Machine-learning estimates, not calculations

With ML-estimated r²SCAN+rVV10, we obtain for P6/mmm ScB2(0001) on F-43m CdTe(111)B (remark: this method failed a lab check: work of separation) a work of separation W<sub>sep</sub> of 2.22 J/m².